Estimated by a model fitted to DFT

With ML-predicted DFT-HSE06, we obtain for a hydrogen interstitial adjacent to a hafnium dopant on a gallium site in alpha-GaN a binding energy (positive if they attract) (Hf_Ga(+1) + H_i(-1) → Hf_Ga–H_i(0)) of 1.19 eV.
Calculations on Hf on Zr's site next to interstitial C in monoclinic ZrO2 (P21/c) with estimated DFT-HSE06 yield a binding energy (positive if they attract) (between neutral defects) of 0.06 eV.
With surrogate DFT-HSE06, we obtain for a hydrogen interstitial adjacent to an iron dopant on an indium site in zinc-blende InP a binding energy (positive if they attract) (Fermi level at mid-gap) of 0.99 eV.
Calculations on a silicon dopant on a hafnium site adjacent to a scandium dopant on a hafnium site in HfO2 (Pca2_1) with ML-DFT-HSE06 yield a binding energy (positive if they attract) (Fermi level at the host's own trapped hole's level) of 0.37 eV.
With ML-estimated DFT-HSE06, we obtain for a chlorine dopant on a carbon site adjacent to an arsenic dopant on a carbon site in 4H-SiC a binding energy (positive if they attract) (As_C(+1) + Cl_C(+2) → As_C–Cl_C(+3)) of -0.76 eV.
With surrogate DFT-HSE06, we obtain for Cl on O's site next to Nb on Al's site in alpha-Al2O3 (R-3c) (remark: shallow levels aren't counted) a transition level above valence band (+1/0) of 6.39 eV.
Calculations on a chlorine interstitial adjacent to a boron dopant on a hafnium site in hafnon (HfSiO4) with surrogate DFT-HSE06 (remark: shallow levels aren't counted) yield a transition level below conduction band (0/-1) of 3.35 eV.
With ML-estimated DFT-HSE06, we obtain for a gallium interstitial adjacent to a germanium dopant on a gallium site in monoclinic Ga2O3 a binding energy (positive if they attract) (Ge_Ga(+1) + Ga_i(+3) → Ge_Ga–Ga_i(+4)) of -1.07 eV.